According to ML-r2SCAN+rVV10, NbO4Sc (space group No. 19) has a predicted band gap of 3.75 eV.
According to ML-r2SCAN+rVV10, Ag2CeCl9Rb3 (space group No. 150) has a predicted band gap of 0.39 eV.
According to ML-r2SCAN+rVV10 with HSE06 band edges, P on S's site in TiS2 (space group R-3m) (in the growth that favours it most) (remark: further charges may be stable) has a formation energy with Fermi level in mid gap of 1.66 eV.
According to ML-r2SCAN+rVV10, Fd-3m TiW(100) [bcc (100)] on P-4m2 Si3Ge(112) [diamond structure (110)] (remark: this method failed a lab check) has a work of separation of 3.82 J/m².
According to ML-r²SCAN, HfNi4Zr (space group No. 216) has a formation energy of -0.44 eV/atom.
According to ML-r²SCAN, Ag2ZnGeSeO3 (space group Pc) (temperature: 300) has a mean lattice thermal conductivity with one isotope of each element at 300 K by the Boltzmann equation in r2SCAN of 0.53 W/(m K).
At the ML-r²SCAN level, the (010) surface plane of Cd2RhY (space group No. 63) shows a surface energy of 1.03 J/m2.
At the ML-r²SCAN level, Zr2Ge3Si (space group Pmma) shows a mean linear thermal expansion at 300 K of 10.2 ppm/K.
At the ML-r2SCAN+rVV10 level, Cu3NaS2 (space group No. 122) shows a hole mass of 1.08 m_e.
According to ML-r2SCAN+rVV10, C20H16Ag2N4O21Si8 (space group No. 2) has a predicted band gap of 2.39 eV.
According to an ML model of a learned potential, glassy Ta0.42Si0.36Ti0.11Y0.11O1.29N0.58 has a density of 5.45 g/cm³.
At the ML-r²SCAN level, Ba6Li8B3Br5N8 (space group P-1) shows a predicted band gap of 3.08 eV.
According to ML-r²SCAN, the (0001) surface plane of Ca2Li7 (space group No. 166) has a work function of 2.96 eV.
According to ML-r²SCAN, glassy S50Ga30Se20 (remark: a learned potential made the glass) has a static dielectric constant of 9.7.
At the ML-r²SCAN level, Ba3InZn10 (space group No. 71) shows a formation energy of -0.21 eV/atom.
According to ML-r²SCAN, P as a dilute alloying solute in Pd (space group No. 225) has a heat of solution from its element of -0.94 eV.
According to ML-HSE06 + SOC, the In0.3125Al0.375Ga0.3125Sb–Hg0.375Cd0.3125Mg0.3125Te heterointerface, pseudomorphic on CdTe(001) (remark: this method failed a lab check) has an electron barrier from the first layer into the second of -0.12 eV.
At the ML-HSE06 + SOC level, the InxGa1−xP (x = 0.5)–In0.0625Al0.5625Ga0.375As0.3125P0.6875 heterointerface, pseudomorphic on AlP0.75Sb0.25(001) (remark: this method failed a lab check) shows a hole barrier from the first layer into the second of 0.08 eV.
At the ML-r²SCAN level, AlLaLuMg (space group No. 99) shows a plasma frequency of 2.98 eV.
According to ML-r2SCAN+rVV10 with HSE06 band edges, Fd-3m Ti2C(110) on P63/mmc BN(0001) (remark: this method failed a lab check) has an electron barrier of 1.76 eV.
At the ML-r2SCAN+rVV10 with HSE06 band edges level, the Th(110) (Fm-3m)/AgScSe2(10-10) (P-3m1) interface (remark: this method failed a lab check) shows an electron barrier of 0.36 eV.
According to ML-HSE06 + SOC, the Al0.3125Ga0.6875As0.6875P0.3125–AlxGa1−xAs (x = 0.25) heterointerface, pseudomorphic on GaAs(001) (remark: this method failed a lab check) has an electron barrier from the first layer into the second of -0.12 eV.
At the ML-PBEsol + SOC level, AlMn2Pd5 (space group No. 65) shows a resistivity at 300 K of 11.3 μΩ cm.
At the ML-RPBE level, the (10-10) surface plane of Al3BFe3GaS12 (space group No. 164) shows an adsorption energy of C by RPBE of 3.77 eV.